None of the values below was calculated or measured; each is a machine-learned estimate of what the named method would yield. Some random noise has been added.

Modelling W(110) on α-cristobalite-structured SiO2(111) with fluorine at a coverage of 0.80 ML where the two meet (remark: not checked against measurements) with ML-predicted DFT (r2SCAN), one finds that the interfacial work of separation is 0.3 J/m².
Checked the ML-predicted hybrid DFT (HSE06) binding energy (positive if they attract) (between neutral defects) for Sc on In's site next to interstitial N in zinc-blende InP (F-43m) and got 1.6 eV.
As for Co substituting for Ge neighboring H substituting for Ge in zinc-blende SiGe (F-43m, ordered alloy), the binding energy (positive if they attract) (between neutral defects) with ML-predicted hybrid DFT (HSE06) comes out at about 0.9 eV.
The ML-predicted hybrid DFT (HSE06) value of the binding energy (positive if they attract) (between neutral defects) for an O vacancy defect complexed with substitutional Be on the Si site in zircon (ZrSiO4) is 6.2 eV.
Property: dopant segregation energy (positive if the dopant prefers the semiconductor interior to every interface site); system: a single tin atom replacing Ge at the Ge(100) face beneath a layer of Zr2Si (remark: an idealized interface); ML-predicted DFT (r2SCAN) value: -0.4 eV.
As for the vacancy-dopant cluster ZnC2V in diamond cubic Si (Fd-3m), the total association energy (energy released when the vacancy and all dopants come together, all species neutral) with ML-predicted hybrid DFT (HSE06) comes out at about 2.2 eV.
Using ML-predicted hybrid DFT (HSE06), we find that the association energy (neutral pair from neutral constituents, energy released on pairing) for a cadmium–calcium defect pair (CdGe–CaGe) in diamond-cubic germanium is 1.5 eV.
